Estimated by a model fitted to DFT

When a film of Hf3Si2(110) (P4/mbm) on Nb5Te4(100) (I4/m) is calculated with surrogate r2SCAN+rVV10, the work of separation is 2.79 J/m².
We ran surrogate r2SCAN+rVV10 on a film of zirconium nitride (100) (Fm-3m) on Nb2Se3(10-1) (P2_1/m) and found that its work of separation is 1.38 J/m².
When a film of Ti3AlN(110) (Pm-3m) on chrome carbide (001) (Pnma) is calculated with surrogate r2SCAN+rVV10, the work of separation is 4.99 J/m².
We ran surrogate r2SCAN+rVV10 on a film of NbRu(110) (P4/mmm) on ThRh3(100) (Pm-3m) and found that its work of separation is 5.46 J/m².
When a film of actinium(110) (Fm-3m) on osmium diantimonide (110) (Pnnm) is calculated with surrogate r2SCAN+rVV10 (remark: this method failed a lab check: work of separation), the work of separation is 2.6 J/m².
When a film of molybdenum dioxide (101) (P4_2/mnm) on molybdenum ditelluride (001) (P2_1/m) is calculated with surrogate r2SCAN+rVV10, the work of separation is 0.65 J/m².
When a film of dicalcium silicide (001) (Pnma) on hafnium oxide (100) (Pca2_1) is calculated with surrogate r2SCAN+rVV10, the work of separation is 1.3 J/m².
We ran surrogate r2SCAN+rVV10 on Fm-3m Pt(100) on R-3m CaGa2As2(10-14) (remark: this method failed a lab check: work of separation) and found that its work of separation is 2.57 J/m².
We ran surrogate r2SCAN+rVV10 on a film of germanium disulfide (001) (P2_1/c) on NaScO2(10-14) (R-3m) and found that its work of separation is 0.36 J/m².
When a film of lithium(110) (Im-3m) on barium hexafluorogermanate (11-20) (R-3m) is calculated with surrogate r2SCAN+rVV10 (remark: this method failed a lab check: work of separation), the work of separation is 2.26 J/m².
When a film of PdGa(110) (P2_13) on LaZn5(11-21) (P6/mmm) is calculated with surrogate r2SCAN+rVV10, the work of separation is 2.78 J/m².
We ran surrogate r2SCAN+rVV10 on a film of TiAlN2(001) (P4/mmm) [rock salt (100)] on diiron boride (101) (I4/mcm) and found that its work of separation is 3.13 J/m².
When a film of titanium nickel tin (110) (F-43m) on zinc indium telluride (100) (I-4) is calculated with surrogate r2SCAN+rVV10, the work of separation is 1.6 J/m².
We ran surrogate r2SCAN+rVV10 on a film of TaIr3(100) (Pm-3m) on cesium fluoride (100) (Fm-3m) (remark: this method failed a lab check: work of separation) and found that its work of separation is 0.68 J/m².
We ran surrogate r2SCAN+rVV10 on Fm-3m NiSi2(110) on Pm-3m TiTc(111) and found that its work of separation is 4.49 J/m².
We ran surrogate r2SCAN+rVV10 on a film of cadmium telluride (111)B (F-43m) on tin monosulfide (100) (Pnma) and found that its work of separation is 0.43 J/m².